Approximate values from a learned model for known or invented materials:

- orthorhombic CsRbGa2As2O7 (space group Imm2, orthorhombic): ML-r2SCAN shifted to the HSE06 gap direct absorption at 589 nm 0 per μm
- GeSn7O16 (space group Immm): ML-r2SCAN shifted to the HSE06 gap direct absorption at 589 nm 0 per μm
- monoclinic Y2Cu2O5 (space group C2/m, monoclinic): ML-r2SCAN shifted to the HSE06 gap direct absorption at 589 nm 0 per μm
- RbMnNi2O4 (space group Cmc21): ML-r2SCAN+U shifted to the HSE06 gap direct absorption at 589 nm 0 per μm
- trigonal BaCu2GeS4 (space group P3_221, trigonal): ML-r2SCAN shifted to the HSE06 gap direct absorption at 589 nm 0 per μm
- Si24H22CoN8O4S2 (space group P-1): ML-r2SCAN+rVV10 shifted to the HSE06 gap direct absorption at 589 nm 0 per μm
- monoclinic HoGaBr6 (space group C2/m, monoclinic): ML-r2SCAN shifted to the HSE06 gap + spin-orbit coupling direct absorption at 589 nm 0 per μm
- monoclinic K2Mn3F8 (space group C2/m, monoclinic): ML-r2SCAN+U+rVV10 shifted to the HSE06 gap direct absorption at 589 nm 0 per μm
- orthorhombic Fe3LaO6 (space group Cmc2_1, orthorhombic): ML-r2SCAN shifted to the HSE06 gap direct absorption at 589 nm 0 per μm
- hexagonal Cs5CuAs2 (space group P6_3/mmc, hexagonal): ML-r2SCAN+rVV10 shifted to the HSE06 gap direct absorption at 589 nm 13 per μm
- monoclinic CaMgMo2S8 (space group C2, monoclinic): ML-r2SCAN shifted to the HSE06 gap direct absorption at 589 nm 1 per μm
- triclinic Cs3Al3Se10 (space group P-1, triclinic): ML-r2SCAN+rVV10 shifted to the HSE06 gap direct absorption at 589 nm 0 per μm
- orthorhombic PbAsO2I (space group P2_12_12_1, orthorhombic): ML-r2SCAN shifted to the HSE06 gap + spin-orbit coupling direct absorption at 589 nm 0 per μm
- Cs2TeCl6 (space group Fm-3m): ML-r2SCAN+rVV10 shifted to the HSE06 gap direct absorption at 589 nm 0 per μm
- monoclinic HfGa15Sn8Pt3O38 (space group Cc, monoclinic): ML-r2SCAN shifted to the HSE06 gap direct absorption at 589 nm 1 per μm
- tetragonal Rb4ZrTa2MnF12 (space group I4/mmm, tetragonal): ML-r2SCAN+U shifted to the HSE06 gap direct absorption at 589 nm 0 per μm
- trigonal KPtInH6 (space group P312, trigonal): ML-r2SCAN shifted to the HSE06 gap direct absorption at 589 nm 0 per μm
- RbMoF6 (space group Immm): ML-r2SCAN+U shifted to the HSE06 gap direct absorption at 589 nm 0 per μm
- rhombohedral Sr4N2AtCl (space group R-3m, rhombohedral): ML-r2SCAN shifted to the HSE06 gap + spin-orbit coupling direct absorption at 589 nm 0 per μm
- triclinic H2C6ICl2O (space group P-1, triclinic): ML-r2SCAN+rVV10 shifted to the HSE06 gap direct absorption at 589 nm 0 per μm
- cubic Cs2SeCl6 (cesium hexachloroselenate(IV)) (space group Fm-3m, cubic): ML-r2SCAN+rVV10 shifted to the HSE06 gap direct absorption at 589 nm 0 per μm
- MnFeIn2O6 (space group Pmmn): ML-r2SCAN+U shifted to the HSE06 gap direct absorption at 589 nm 0 per μm
- CsPaOBr4 (space group C2/m): ML-r2SCAN+rVV10 shifted to the HSE06 gap direct absorption at 589 nm 0 per μm
- B2Si2O7 (space group Pnma): ML-r2SCAN shifted to the HSE06 gap direct absorption at 589 nm 0 per μm